Approximate values: calculated results with some random noise added.

Within the approximate hybrid DFT (HSE06) approximation, the migration barrier (in all three dimensions) for diffusion of interstitial silver in elemental silicon (Si) (Fd-3m, diamond-cubic, charge state +1) takes the value about 0.1 eV.
Next is a Σ3(112) grain boundary in Mo with C in hole 2 and its tight atom taken out, in a 2-fold cell, where approximate DFT (r2SCAN) puts the segregation energy per defect at -1.6 eV.
For Pb substituting for Si at the interface between GaP and the Si(001) substrate (1.69×10¹⁴ per cm²), the approximate hybrid DFT (HSE06) shift of the band offsets (GaP less Si) is about 0.11 eV.
For the interface of In0.5Al0.5As grown on (001) InP, the valence band offset (In0.5Al0.5As less InP) expected from approximate DFT (r2SCAN) is about -0.1 eV.
The approximate hybrid DFT (HSE06) number for the binding energy (positive if they attract) (between neutral defects) of the As_Si–As_Si pair in zinc-blende Si0.5Ge0.5 (an ordered alloy) (remark: As_Si–As_Si can rearrange into a lower defect) is -0.14 eV.
In the approximate r2SCAN+rVV10 description of the CoAl(110)–baddeleyite-type HfO2(−111) interface (remark: this method failed a lab check: a work of adhesion's change between two substrates), the work of separation is about 1.68 J/m².
[approximate r2SCAN (VASP, relaxed, spin orbit: False)] The shift of the electron barrier for Sn for Si in the film (site 15, with 7 Ti and 1 Si as neighbours) at a contact of amorphous Ti0.62Si0.38 on Si, sample 1 is about 0.1 eV.
Q: What is the approximate DFT (r2SCAN) transition level above valence band (0/-1) for Y on Al's site next to Zn on Al's site in wurtzite AlN (P63mc)? A: 1.07 eV.
Estimated electron barrier from the lower sheet into the upper for the 2D heterostructure PtSeS/WSeS (approximate r2SCAN+rVV10 with HSE06 band edges): about -0.48 eV.
Our approximate r2SCAN+rVV10 with HSE06 band edges estimate of the electron barrier from the lower sheet into the upper for the 2D heterostructure PbO/SiH is about 0.69 eV.
The predicted migration barrier (in all three dimensions) for H migration by the interstitial mechanism in Cu2O (Pn-3m, cuprite, charge -1) (remark: The lowest form's or the saddle's largest moves, in the smaller cell and then in HSE06, add up to over 0.8 Å, so HSE06's value is less sure), using approximate hybrid DFT (HSE06), is 0.20 eV.
Property: metastable transition level above valence band (0/-1); system: the P_Si–O_N pair in beta-trisilicon tetranitride; approximate DFT (r2SCAN) value: 3.9 eV.
With the approximate DFT (r2SCAN) functional, the binding energy (positive if they attract) (In_Ga(0) + H_i(-1) → In_Ga–H_i(-1)) for the H_i–In_Ga pair in wurtzite gallium mononitride (P63mc) works out to about 0.1 eV.
